Machine-learning estimates, not calculations

Crystal; Method; Remark; Work of separation W_sep [J/m^2]
tetragonal TaTe4(100) grown on hexagonal CaAgAs(10-10); estimated r2SCAN+rVV10; this method failed a lab check: work of separation; 0.88
rhombohedral Sb(0001) grown on rhombohedral NaLuS2(0001); estimated r2SCAN+rVV10; this method failed a lab check: work of separation; 0.33
hexagonal Mn5Ge3(10-10) grown on tetragonal LaCuOSe(100); estimated r2SCAN+rVV10; this method failed a lab check: work of separation; 1.13
antifluorite Rh2P(111) grown on β-CdUO4(010); estimated r2SCAN+rVV10; this method failed a lab check: work of separation; 0.97
film of Ir(001) on zircon-type ZrSiO4(101); estimated r2SCAN+rVV10; this method failed a lab check: a work of adhesion's change between two substrates; 1.6
cubic TbHg(100) grown on tetragonal Mo2B(101); estimated r2SCAN+rVV10; -; 3.76
B2 TbMg(100) grown on monoclinic NbTe2(10-1); estimated r2SCAN+rVV10; -; 2.15
B2 PrMg(100) grown on cubic GeTe(100); estimated r2SCAN+rVV10; this method failed a lab check: work of separation; 2.29
cubic HoTl(110) grown on cubic BaNbO3(100); estimated r2SCAN+rVV10; -; 2.38
orthorhombic Cr3C2(001) grown on TaN(10-11) [P-6m2]; estimated r2SCAN+rVV10; -; 4.87
film of La(111) on calcite-type MgCO3(10−14); estimated r2SCAN+rVV10; this method failed a lab check: a work of adhesion's change between two substrates; 0.63
orthorhombic Cs2P3(100) grown on ferroelectric orthorhombic HfO2(110); estimated r2SCAN+rVV10; -; 0.74